Sr3LaRuIrO9 in P63mc, at 300 K by ML-r²SCAN -> median free path of the heat carriers 4.5 nm
HfTi2Pt in P4mm by ML-r²SCAN -> 400–700 nm absorption cross section per volume of a sphere in water in the small-particle limit 16.9 μm²/μm³